Properties predicted by machine learning for possibly hypothetical materials (not simulated directly)

At the ML-HSE level, tetragonal Cs₂PbIBrCl₂ (space group P422) shows a predicted band gap of 3.3 eV. According to ML-HSE, orthorhombic Hg₁₄SnTe₁₆ (space group Imm2) has a predicted band gap of 0.1 eV. At the ML-HSE level, orthorhombic LiBaNpN₃ (space group Cmcm) shows a predicted band gap of 2.0 eV. According to ML-HSE, monoclinic Ca₆Hf₃In₄N₁₂ (space group C2/c) has a predicted band gap of 2.4 eV. According to ML-HSE, triclinic Sr₂CaY₂Ti₃O₁₂ (space group P1) has a predicted band gap of 3.9 eV. At the ML-HSE level, orthorhombic MgRa₃O₆ (space group Cmmm) shows a predicted band gap of 3.4 eV. According to ML-evGW0, monoclinic selenium(VI) fluoride (space group C2/m) has a predicted band gap of 10.7 eV. According to ML-HSE, monoclinic La₆BiSb₂As₃ (space group C2/m) has a predicted band gap of 0.0 eV.